Learned estimates of DFT results for possibly hypothetical materials (not simulated directly):

ML-r2SCAN run on KMgAsO4 in Pc (remark: without LO-TO splitting) finished: highest Γ-point phonon frequency = 911 cm^-1
ML-r2SCAN+rVV10 run on RbPrSe2(0001) [R-3m]/Rb2TeCl6(111) [Fm-3m] (remark: this method failed a lab check) finished: ideal work of separation (W_sep) = 0.28 J m⁻²
ML-r2SCANh run on Ba2Ge3O8 in C2/m (remark: without LO-TO splitting) finished: highest Γ-point phonon frequency = 727 cm^-1
ML-HSE06 run on Mn2AlNiCl12 in P1 finished: estimated energy band gap = 1.18 eV
ML-r2SCAN, quasi-harmonic to first order run on Ti2Sn3O10 in Cmmm finished: mean linear thermal expansion coefficient at 300 K from r2SCAN = 4.9 ppm/K
ML-DD-RSH-CAM run on RbCuUS3 in Cmcm, N substituting for S (remark: further charges may be stable) finished: ε(0/-) − Ev = 1.66 eV
ML-r2SCAN run on Ge5Te4S in Imm2, (121) facet finished: E_ads(H) from r2SCAN = 0.55 eV
ML-r2SCAN+rVV10 with HSE06 band edges run on CuPd(110) on CaO(001) finished: n-type SBH = 3.01 eV
ML-HSE06 run on amorphous Sb53Ge17Se30 (remark: a learned potential made the glass) finished: estimated bandgap without tail states = 1.30 eV
ML-r2SCAN run on amorphous iron-cobalt-boron (29 at.% Fe, 23 at.% Co and 48 at.% B) (remark: a learned potential made the glass; the modulus is about 15% above a fully relaxed glass's) finished: Young's modulus = 233 GPa
ML-r2SCAN run on C6H5NO5S in P-1, C–S antisite pair, charge: 0 finished: close anti-site pair energy = 3.39 eV
ML-r2SCAN+rVV10 run on Al(111) on Hf-terminated SrHfO3(010) (remark: this method failed a lab check) finished: separation work = 1.15 J m⁻²
ML-r2SCAN run on Ti3Tc in P4/mmm, (102) facet finished: work function = 4.24 eV
an ML model of a learned potential run on amorphous Si79Y14Ta7 oxide finished: density = 2.92 g/cm3
ML-r2SCAN run on MgSnPb in P63mc finished: bulk resistivity at room temperature = 53 uOhm cm
ML-HSE06 run on Na17La3Nb4O23 in Pmmn finished: estimated energy band gap = 4.46 eV